Estimates, from a fitted model

# ML-estimated band gap [electronvolts]; ML-estimated formation energy [eV/atom]
O5P4, 5.64 -1.92
Ge0.96Sn0.04Sb2Te4, 0.39 -0.17
Cs3Sm(AsSe4)2, 1.64 -1.00
Ba5Sr2CaMo2O14, 2.79 -2.94
MgTe0.7S0.3, 3.44 -1.24
Li2CdSnTe4 (I-42m), 1.08 -0.61
Er2Se2O, 2.22 -2.75
BaZnCl4O12, 7.12 -0.67
monoclinic PrHSeO5 (P2_1/c, No. 14), 4.75 -1.97
Mo0.42W0.58S2, 2.03 -0.94
KIn5O6, 2.24 -1.71
Ba2SiS2O2 (P21/m), 4.58 -2.69
Ba2Cd0.99Mg0.01Te3, 2.10 -1.51
SbTe0.98Pr0.02Rh, 0.44 -0.57
Tb2InAgSe4, 1.45 -1.39
LiInB14, 1.69 -0.14
Ba0.6Sr0.4HgSe2, 1.71 -1.28
NaBeAlTe3, 2.53 -0.70
RbCaBr3, 6.45 -2.29
NaCeS2, 2.33 -2.12
RbFeBr4, 2.11 -1.17
Ca2BBrO3, 5.95 -3.04
Ba0.3Pb0.7Cu2SiSe4, 1.73 -0.56
ZnScCuSe3, 1.42 -1.12